Estimates for ideal, clean interfaces

ML-predicted r2SCAN+rVV10 predicts that cubic Mo3Si(100)/orthorhombic Sc2Te3(001) (remark: this method failed a lab check: work of separation) has a work of separation of 1.67 J/m².
ML-predicted r2SCAN+rVV10 gives hexagonal ZnS(10-10) [4H polytype]/β-Zr2N2S(0001) a work of separation of 1.16 J/m².